Rough figures, taken from calculations and perturbed at random.

Approximate r2SCAN segregation energy at the deepest site for nickel in copper at 400 K: about -0.19 eV.
The approximate r2SCAN number for the segregation energy at the deepest site of gold in ruthenium at 900 K is about -0.94 eV.
The approximate r2SCAN number for the segregation energy at the deepest site of Ba in Mo at 650 K is about -3.0 eV.
In the case of sodium in hexagonal close-packed cobalt at 600 K, the segregation energy at the deepest site from approximate r2SCAN is -0.80 eV.
